# Estimates from a network trained on simulations for possibly hypothetical materials

* ScIn5Al6O18 in Cm: ML-r²SCAN mean lattice thermal conductivity with one isotope of each element at 300 K by the Boltzmann equation in r2SCAN 10.1 W/(m K)
* RbNTe₄ in P4/nbm: ML-r2SCAN+rVV10 mean lattice thermal conductivity with one isotope of each element at 300 K by the Boltzmann equation in r2SCAN 0.57 W/(m K)
* AlGe₂SbO₆ in P312: ML-r2SCAN+rVV10 mean lattice thermal conductivity with one isotope of each element at 300 K by the Boltzmann equation in r2SCAN 12.9 W/(m K)
* CsIn₃Te₅ (cesium indium telluride) in R32, temperature: 300: ML-r2SCAN+rVV10 mean lattice thermal conductivity with one isotope of each element at 300 K by the Boltzmann equation in r2SCAN 0.35 W/(m K)